Predictions of a model fitted to DFT for known or invented materials (not calculations)

BiPt2Sn4 (R-3m, rhombohedral) by ML-r2SCAN meta-GGA => L* value 83